Approximate values from a learned model for real and hypothetical materials (not simulated directly)

When SrIn2Si3O10 (space group #11) is calculated with ML-DFT (r2SCAN), the ΔHf is -2.7 eV atom⁻¹. When Tm4Nb4Cr2FeO12 (space group #149) is calculated with ML-r²SCAN+U, the ΔHf is -2.8 eV atom⁻¹.